# Learned estimates of DFT results (not first-principles results)

When an interstitial oxygen atom in Sb16Se21S3 (space group P-1, triclinic) is calculated with an ML model of the study of a defect (r2SCAN+rVV10, against HSE06's band edges) (remark: further charges may be stable), the defect formation energy (DFE) with E_F at the center of the band gap, under defect-favoring growth conditions is 0.87 eV.